Output of a DFT surrogate for known or invented materials (not calculations)

## FeMoNbV [P4mm]
ML-r2SCAN results
smallest eigenvalue of the unscreened plasma frequency tensor: 4.45 eV

## LaNi₉V₂ [R-3m]
ML-r2SCAN results
smallest eigenvalue of the unscreened plasma frequency tensor: 1.97 eV

## LaMo₄Zn₈ [I4/mmm]
ML-r2SCAN results
smallest eigenvalue of the unscreened plasma frequency tensor: 2.60 eV

## BaMgZn₃ [P4₂/mmc]
ML-r2SCAN results
smallest eigenvalue of the unscreened plasma frequency tensor: 4.13 eV

## CaIrSn₂ [P4/mmm]
ML-r2SCAN results
smallest eigenvalue of the unscreened plasma frequency tensor: 4.14 eV

## Ba3Al7Pt4 [C2/m]
ML-r2SCAN results
smallest eigenvalue of the unscreened plasma frequency tensor: 2.18 eV

## AsIrSi [P4/nmm]
ML-r2SCAN results
smallest eigenvalue of the unscreened plasma frequency tensor: 2.30 eV

## Ho3Ga4Ge4 [Immm]
ML-r2SCAN results
smallest eigenvalue of the unscreened plasma frequency tensor: 3.62 eV

## Ba₂BiMgO₆ [C2/c]
ML-r2SCAN results
smallest eigenvalue of the unscreened plasma frequency tensor: 1.07 eV

## BiC₂Rh₄Si [P-6m2]
ML-r2SCAN results
smallest eigenvalue of the unscreened plasma frequency tensor: 2.40 eV

## Au₂Ga₃Y₂ [Cmcm]
ML-r2SCAN results
smallest eigenvalue of the unscreened plasma frequency tensor: 2.56 eV

## SiTc₅Y [Amm2]
ML-r2SCAN results
smallest eigenvalue of the unscreened plasma frequency tensor: 2.67 eV

## ordered Pd₃Sn₀.₇₅Ge₀.₂₅ [P4/mmm]
ML-r2SCAN results
smallest eigenvalue of the unscreened plasma frequency tensor: 1.95 eV

## Cu₃Rh₁₂Ta [P4/mmm]
ML-r2SCAN results
smallest eigenvalue of the unscreened plasma frequency tensor: 4.23 eV

## TaAu [Cm]
ML-r2SCAN results
smallest eigenvalue of the unscreened plasma frequency tensor: 4.15 eV

## Ge₄Ir₂Ni [C2/m]
ML-r2SCAN results
smallest eigenvalue of the unscreened plasma frequency tensor: 2.61 eV